Rough figures, taken from calculations and perturbed at random

According to approximate HSE06, the Mg_Hf–F_O complex in o-HfO₂ (Pca2₁) (remark: the host may rearrange around F_O–Mg_Hf(+1); the host may rearrange around Mg_Hf(0)) has an E_bind (F_O[1+] + Mg_Hf[0] -> (F_O–Mg_Hf)[1+], positive means attraction) of 1.01 eV.